Surrogate-model predictions for known or invented materials (not simulated directly)

ML-r²SCAN, quasi-harmonic to first order run on cubic V3Mo3Al2 (No. 230) finished: average linear CTE at 300 K (r2SCAN) = 6.9 ppm/K
ML-r²SCAN+rVV10 run on HoHg(110) [Pm-3m] on MoSe2(0001) [P6_3/mmc] (remark: this method failed a lab check) finished: interfacial work of separation = 0.95 J/m2
ML-r2SCAN run on trigonal Co13Cu4Ni17Pt5 (No. 157) finished: bulk modulus K = 216 GPa
ML-HSE06 run on K3LaCe2S6 (Ibam) finished: electronic part of the relative permittivity (ε_el) = 4.03
ML-r2SCAN run on interface between GdSi and GaN(000-1) finished: energy per unit interface area = 0.41 J/m2
ML-r2SCAN run on Ga2Sn3Ge3Se11 (P1), neutral Se vacancy, Se-rich finished: formation energy = 1.23 eV
ML-HSE06 run on monoclinic Ag2NaYF6 (No. 14) finished: estimated electronic band gap = 4.37 eV
ML-r²SCAN, from the Fermi surface run on rhombohedral CaHf4Si8 (No. 166) finished: average plasma frequency = 3.51 eV
ML-r2SCAN run on tetragonal CaScMn2Si2 (No. 123) finished: bulk modulus K = 72 GPa
ML-r2SCAN run on interface between Nb3Sb and 4H-SiC(000-1) finished: energy per unit interface area = 1.73 J/m2
ML-r²SCAN+rVV10 run on Bi2O3(010) [P2_1/c] on ScTaO4(010) [P2/c] (remark: this method failed a lab check) finished: interfacial work of separation = 0.74 J/m2
ML-r²SCAN+rVV10 with HSE06 band edges run on P42/mnm Ti2N(210) on P42/mnm SnO2(101) (remark: this method failed a lab check) finished: Schottky barrier to the conduction band = -0.35 eV
ML-r²SCAN+rVV10 run on Sc-ended ScB2(11−21)–K(110) interface (remark: this method failed a lab check) finished: interfacial work of separation = 0.63 J/m2
ML-HSE06 run on monoclinic C3H6N14O2 (No. 3) finished: estimated electronic band gap = 4.36 eV
ML-r²SCAN+D3 run on amorphous Ge50S42Se8 (remark: a learned potential made the glass) finished: estimated energy gap excluding band tails = 1.63 eV
ML-r2SCAN run on monoclinic Y6Sc2V2Ge11Ir3 (No. 8) finished: free-carrier plasma frequency = 1.97 eV
ML-HSE06 run on tetragonal Sn2TiO6 (No. 141) finished: estimated electronic band gap = 3.74 eV
ML-r2SCAN run on hexagonal Ti4AuAlN2 (No. 187) finished: electrical resistivity at 300 K = 29.5 uOhm cm
ML-r2SCAN run on tetragonal GaNbTa2 (No. 123) finished: rigidity modulus = 69 GPa
ML-r²SCAN+rVV10 with HSE06 band edges run on Ir(111)–monolayer SnO interface (remark: this method failed a lab check) finished: Schottky barrier to the conduction band = 1.73 eV
ML-PBEsol run on triclinic Rh2WO7(010) surface (No. 2) finished: E_surf = 0.89 J/m2
ML-HSE06 run on Ca4Zr4Ge7BO28 (P1), (111) surface, from the bulk band edges finished: VBM depth below vacuum = 7.65 eV
ML-r²SCAN+rVV10 with HSE06 band edges run on Sn(100)–monolayer Bi2Te3 interface (remark: this method failed a lab check) finished: Schottky barrier to the conduction band = -0.65 eV
ML-r2SCAN run on rhombohedral CaCo8Ir2Pt7 (No. 146) finished: electrical resistivity at 300 K = 32.4 uOhm cm
ML-r2SCAN run on orthorhombic Sr2AuO (No. 63), single Au ↔ Sr site swap, charge: 0 finished: site-exchange energy for two neighboring atoms = 3.59 eV
ML-r2SCAN run on triclinic Na4Sr2Nb4Si2WO21 (No. 2) finished: static dielectric constant ε_0 = 35.6
ML-PBEsol run on tetragonal V12Si2BC7(105) surface (No. 139) finished: E_vac − E_F = 4.27 eV
ML-r²SCAN, with HSE06's ε∞ run on orthorhombic Sc2LaSbO7 (No. 74) finished: static dielectric constant ε_0 = 23.5
ML-r2SCAN run on orthorhombic YReBeB3 (No. 55) finished: rigidity modulus = 171 GPa
ML-PBEsol+SOC run on tetragonal Cu4CrTe4 (No. 121) finished: electrical resistivity at 300 K = 62 uOhm cm
ML-r²SCAN+rVV10 run on Sb2Te3(0001) [R-3m] on BaTiO3(100) [Amm2], coincidence cell 2 (remark: this method failed a lab check) finished: interfacial work of separation = 0.36 J/m2
ML-r²SCAN with HSE06 band edges run on Ga2GeSe (P-3), interstitial Se, in the growth that favours it most (remark: further charges may be stable) finished: ΔH_f (E_F = E_VBM + E_g/2) = 2.52 eV